# Approximate values from a learned model for real and hypothetical materials (not simulated directly)

According to ML-r2SCAN+rVV10, P63/mmc WSe2(0001) on Fm-3m Cu(111), fit 2 (remark: this method failed a lab check) has an ideal work of separation of 0.93 J m-2. According to ML-r2SCAN+rVV10, Aem2 Bi2TeO5(100) on Pmc21 AlInN2(100) [wurtzite (11-20)] (remark: this method failed a lab check) has an ideal work of separation of 1.52 J m-2. At the ML-r2SCAN+rVV10 level, P3221 SiO2(01-11) on R-3m Ca2PI(10-14) (remark: this method failed a lab check) shows an ideal work of separation of 1.44 J m-2. At the ML-r2SCAN+rVV10 level, P212121 KAs(001) on Pm-3m HoHg(100) (remark: this method failed a lab check) shows an ideal work of separation of 1.03 J m-2. According to ML-r2SCAN+rVV10, Fm-3m K2SnCl6(110) on Fm-3m NiSi2(110) (remark: this method failed a lab check) has an ideal work of separation of 0.41 J m-2. According to ML-r2SCAN+rVV10, P-31c Ti6O(10-10) on Ia-3 In2O3(100) (remark: this method failed a lab check) has an ideal work of separation of 4.63 J m-2. According to ML-r2SCAN+rVV10, P63/mmc LaSeF(10-10) on P-6m2 WC(11-20) (remark: this method failed a lab check) has an ideal work of separation of 1.30 J m-2. According to ML-r2SCAN+rVV10, the HfSiS (001) (P4/nmm)/GdNbO4 (110) (C2/c) interface, coincidence cell 3 (remark: this method failed a lab check) has an ideal work of separation of 0.52 J m-2. At the ML-r2SCAN+rVV10 level, the TiSi2 (001) (Fddd)/RuB2 (110) (Pmmn) interface (remark: this method failed a lab check) shows an ideal work of separation of 3.55 J m-2. According to ML-r2SCAN+rVV10, the KCl (100) (Fm-3m)/CrSb (10-10) (P63/mmc) interface (remark: this method failed a lab check) has an ideal work of separation of 0.21 J m-2. At the ML-r2SCAN+rVV10 level, the TiN (100) (Fm-3m)/RhF3 (0001) (R-3c) interface (remark: this method failed a lab check) shows an ideal work of separation of 3.30 J m-2. According to ML-r2SCAN+rVV10, Pnma Ru2Si(001) on I-42d CuGaS2(101) (remark: this method failed a lab check) has an ideal work of separation of 1.77 J m-2.